Machine-learning estimates for real and hypothetical materials (not simulated directly).

Formula	Symmetry	System	Method	Remark	Result
CAS2	P1̄, No. 2	As incorporated on the Si sublattice, at the defect's most favorable μ limit	ML-r2SCAN with HSE06 band edges	further charges may be stable	defect formation energy at the valence band maximum (q = +1) -2.20 eV
YScSb	P4/nmm, No. 129	-	ML-DFT (r2SCAN)	-	bulk/shear modulus ratio 1.62
Ba2HfZrN4	P4/nmm	-	ML-r2SCAN shifted to the HSE06 gap + spin-orbit coupling	-	birefringence value (Δn) at λ = 589 nm 0.101
OsTl₂Br₂F₄	C2/m, No. 12	-	ML-r2SCAN+rVV10	-	energy separation to the next valence band of the same spin 0.416 eV
Zr₁₀ThTe₁₃	P1̄, No. 2	-	ML-r2SCAN+rVV10	-	wavelength at the reflectance minimum 458 nm
Ba2MgNi3	Imm2	-	ML-DFT (r2SCAN)	-	smallest principal value of unscreened ħω_p 2.23 eV
TaKOI₄	C2, No. 5	-	ML-r2SCAN+rVV10	-	Young's modulus (Y) 27.6 GPa
BiRuScO	P4/nmm, No. 129	-	ML-r2SCAN+rVV10	-	density of states at the Fermi energy 0.313 per eV per atom